A fitted model's guesses (not calculations).

Within ML-r2SCAN+rVV10, monoclinic ZnH17C17S2N (C2/c) is found to have a hole mass of 6.7 m_e.
Within ML-r2SCAN+rVV10, R-3m CuAlO2(01-12) on Pmmn CuTe(001) (remark: this method failed a lab check) is found to have a work of separation of 0.43 J/m².